Task: estimate the ML-r²SCAN+U result for Y5V2Cr3Se5O30 in No. 163.
Answer: DOS effective mass m*_DOS (holes) 8.7 m0